Surrogate-model predictions

{"compound": "Pm-3n V3Sb(111) on P63/mmc Tl(0001)", "method": "estimated r2SCAN+rVV10", "work of separation [J/m²]": 2}
{"compound": "L12 HfIr3(111) grown on trigonal CaZn2As2(0001)", "method": "estimated r2SCAN+rVV10", "remark": "this method failed a lab check: work of separation", "work of separation [J/m²]": 2.29}
{"compound": "Pn-3m Ag2O(100) on P2/c GdTaO4(11-1)", "method": "estimated r2SCAN+rVV10", "work of separation [J/m²]": 1.23}
{"compound": "Fm-3m CoSi2(111) on P63/mmc SrCuAs(10-12)", "method": "estimated r2SCAN+rVV10", "remark": "this method failed a lab check: work of separation", "work of separation [J/m²]": 1.6}
{"compound": "cubic SnTe(110) grown on scheelite-type HfGeO4(112)", "method": "estimated r2SCAN+rVV10", "work of separation [J/m²]": 0.72}
{"compound": "tetragonal TaMoN(001) grown on cubic SrS(100)", "method": "estimated r2SCAN+rVV10", "remark": "this method failed a lab check: work of separation", "work of separation [J/m²]": 0.87}
{"compound": "orthorhombic Cu2GeTe3(121) grown on TiSi2-type RuAl2(111)", "method": "estimated r2SCAN+rVV10", "remark": "this method failed a lab check: work of separation", "work of separation [J/m²]": 1.7}
{"compound": "P4/nmm BiOI(001) on F-43m ZnTe(110)", "method": "estimated r2SCAN+rVV10", "work of separation [J/m²]": 0.15}
{"compound": "P41212 Ti5Si4(100) on Immm Ti3B4(001)", "method": "estimated r2SCAN+rVV10", "work of separation [J/m²]": 3.31}
{"compound": "L12 CuAu3(100) grown on cubic ThN(100)", "method": "estimated r2SCAN+rVV10", "work of separation [J/m²]": 2.53}
{"compound": "cubic ZrRh3(100) grown on cubic LaPt2(111)", "method": "estimated r2SCAN+rVV10", "work of separation [J/m²]": 3.93}
{"compound": "CsCl-type TmTl(111) grown on rhombohedral SnSb2Te4(0001)", "method": "estimated r2SCAN+rVV10", "remark": "this method failed a lab check: work of separation", "work of separation [J/m²]": 1.92}